Rough figures, taken from calculations and perturbed at random.

Approximate DFT (r2SCAN) predicts the lowest energy found relative to the nearest pair (charge +1, 4.81 Å apart) for Sc on Zr's site next to a vacancy of O in monoclinic ZrO2 (P21/c) to be about 0.43 eV.
Question: For the crystalline Ni3Al/a-ZrO2 interface, interfacial oxygen 2 nm⁻² (remark: a learned potential made the glass), what is the unrelaxed work of separation in approximate DFT (r2SCAN)? Answer: 2.2 J/m².
This section concerns NbO on GaN(10-10) (remark: this method failed its lab check), whose hole barrier in approximate r²SCAN with HSE06 band edges is about 2.05 eV.
The value we adopt for the approximate hybrid DFT (HSE06) migration barrier (in all three dimensions) of P migration by the interstitial mechanism in TiO2 (I41/amd, anatase, charge +5) is about 2.34 eV.
As for an InP/InP0.375As0.625 heterostructure, strained to InP (001), the hole barrier from the first layer into the second with approximate HSE06 + spin-orbit coupling comes out at about -0.58 eV.
